Estimated by a model fitted to DFT

We ran surrogate r²SCAN+rVV10 on indium(101) (I4/mmm) on a TiRu(110) (Pm-3m) substrate and found that its separation work is 2.82 J/m². We ran surrogate r²SCAN+rVV10 on NbAu2(10-10) (P6/mmm) on a lithium antimonide (111) (Fm-3m) substrate (remark: this method failed a lab check: work of separation) and found that its separation work is 1.87 J/m². We ran surrogate r²SCAN+rVV10 on Mg2NF(001) (I4_1/amd) on a cesium lead chloride (100) (Pm-3m) substrate and found that its separation work is 0.7 J/m². We ran surrogate r²SCAN+rVV10 on Ti2GaN(0001) (P6_3/mmc) on a lead chloride (001) (Pnma) substrate (remark: this method failed a lab check: work of separation) and found that its separation work is 2.02 J/m². When LiPb(10-11) (R-3m) on a gallium phosphide (100) (F-43m) substrate is calculated with surrogate r²SCAN+rVV10 (remark: this method failed a lab check: work of separation), the separation work is 1.43 J/m². When tungsten(110) (Im-3m) on a Sr4P2O(110) (I4/mmm) substrate is calculated with surrogate r²SCAN+rVV10 (remark: this method failed a lab check: work of separation), the separation work is 0.82 J/m². We ran surrogate r²SCAN+rVV10 on lanthanum oxytelluride (101) (I4/mmm) on a zinc fluoride (110) (P4_2/mnm) substrate and found that its separation work is 0.77 J/m². We ran surrogate r²SCAN+rVV10 on tantalum hemicarbide (0001) (P-3m1) on a Pd3Sn(111) (Pm-3m) substrate and found that its separation work is 4.29 J/m². We ran surrogate r²SCAN+rVV10 on CoPt(100) (P4/mmm) on a gadolinium aluminate (001) (Pnma) substrate (remark: this method failed a lab check: work of separation) and found that its separation work is 2.22 J/m². We ran surrogate r²SCAN+rVV10 on Cmcm LaRh(001) on Pnma Co2Si(001) and found that its separation work is 3.21 J/m². We ran surrogate r²SCAN+rVV10 on a cobalt aluminide (110) coating on tungsten monoboride (110) (α-MoB structure) (remark: this method has passed no lab check, and failed one on pairs that react) and found that its ideal work of separation (W_sep) is 3.92 J/m². When a titanium(0001) coating on boron oxide (01−11) (trigonal boria structure) is calculated with surrogate r²SCAN+rVV10 (remark: this method failed a lab check: a work of adhesion's change between two substrates), the ideal work of separation (W_sep) is 1.38 J/m². We ran surrogate r²SCAN+rVV10 on strontium stannate (010) (Pnma) on a cobalt aluminate (100) (Fd-3m) substrate and found that its separation work is 2.46 J/m². When a ruthenium(0001) coating on N-terminated ditantalum nitride (−12−11) (ε-Fe2N structure) is calculated with surrogate r²SCAN+rVV10 (remark: this method has passed no lab check, and failed one on pairs that react), the ideal work of separation (W_sep) is 4.46 J/m². We ran surrogate r²SCAN+rVV10 on Fm-3m TiN(100) on Pnma LaScO3(001) (remark: this method failed a lab check: work of separation) and found that its separation work is 1.18 J/m². When zinc sulfide (110) (F-43m) on a cesium bromide (110) (Pm-3m) substrate is calculated with surrogate r²SCAN+rVV10, the separation work is 0.29 J/m². We ran surrogate r²SCAN+rVV10 on holmium(0001) (P6_3/mmc) on a zirconia(001) (P4_2/nmc) substrate (remark: this method failed a lab check: work of separation) and found that its separation work is 2.22 J/m². When R-3m Sr2NBr(10-14) on Pnma SnSe(100) is calculated with surrogate r²SCAN+rVV10, the separation work is 0.6 J/m². We ran surrogate r²SCAN+rVV10 on tantalum ditelluride (20-1) (C2/m) on a Ti2InN(0001) (P6_3/mmc) substrate and found that its separation work is 2.03 J/m². We ran surrogate r²SCAN+rVV10 on ErMg(110) (Pm-3m) on a vanadium dihydride (110) (Fm-3m) substrate and found that its separation work is 2.61 J/m². We ran surrogate r²SCAN+rVV10 on platinum ditelluride (0001) (P-3m1) on a platinum(110) (Fm-3m) substrate and found that its separation work is 2.2 J/m². We ran surrogate r²SCAN+rVV10 on distrontium silicide (001) (Pnma) on a tantalum(V) nitride (001) (Cmcm) substrate and found that its separation work is 1.93 J/m². When a cerium(111) coating on sodium tantalate (010) (orthorhombic perovskite structure) is calculated with surrogate r²SCAN+rVV10 (remark: this method failed a lab check: a work of adhesion's change between two substrates), the ideal work of separation (W_sep) is 1.15 J/m². We ran surrogate r²SCAN+rVV10 on copper diselenide (101) (Pnnm) on a Na2PtO2(010) (Immm) substrate (remark: this method failed a lab check: work of separation) and found that its separation work is 0.78 J/m². We ran surrogate r²SCAN+rVV10 on Pnma LaLuO3(100) on R-3 CaSnO3(10-14) and found that its separation work is 2.06 J/m². When Cu3Au(111) (Pm-3m) on a chromium dioxide (110) (P4_2/mnm) substrate is calculated with surrogate r²SCAN+rVV10, the separation work is 1.46 J/m². We ran surrogate r²SCAN+rVV10 on yttrium monoselenide (100) (Fm-3m) on a La2BiO2(101) (I4/mmm) substrate and found that its separation work is 1.08 J/m². When ZrW2(100) (Fd-3m) on a MgAu(111) (Pm-3m) substrate is calculated with surrogate r²SCAN+rVV10, the separation work is 3.42 J/m². We ran surrogate r²SCAN+rVV10 on ThNi2(10-10) (P6/mmm) on an AgIn5Se8(001) (P-42m) substrate (remark: this method failed a lab check: work of separation) and found that its separation work is 1.94 J/m². When a potassium(110) coating on SrVO3(110) (cubic perovskite structure) is calculated with surrogate r²SCAN+rVV10 (remark: this method has passed no lab check, and failed one on pairs that react), the ideal work of separation (W_sep) is 0.83 J/m². We ran surrogate r²SCAN+rVV10 on BaNb4O6(100) (P4/mmm) on a germanium(110) (Fd-3m) substrate (remark: this method failed a lab check: work of separation) and found that its separation work is 1.95 J/m². When a scandium(0001) coating on diniobium carbide (01−12) (anti-CdI2 structure) is calculated with surrogate r²SCAN+rVV10 (remark: this method has passed no lab check, and failed one on pairs that react), the ideal work of separation (W_sep) is 3.31 J/m².